Estimates, from a fitted model

For each compound: ML-estimated direct gap [eV]; ML-estimated thermal conductivity [W/(cm K)]; ML-estimated Debye temperature [kelvins]; ML-estimated incompressibility [GPa]; ML-estimated band gap [eV]
Mn2PCl | 2.1 0.033 280 44.0 1.98
Sr2Mg2NbSi2N7 | 3.6 0.028 541 124 3.15
KDyHgTe₃ (potassium dysprosium mercury telluride) (No. 63) | 1.5 0.0062 139 23.7 1.61
K2P3S6 | 2.9 0.017 197 12.9 2.71
Sr₂DyNbO₆ (strontium dysprosium niobium oxide) | 4.7 0.023 444 141 3.85
Cs₃Cu₂Br₇ (cesium copper bromide) | 1.7 0.0053 111 12.4 1.69
Cu₂RuO₄ (copper ruthenium oxide) | 0.61 0.046 377 162 0.56
Tl3Cr5S9 | 1.5 0.017 259 67 0.97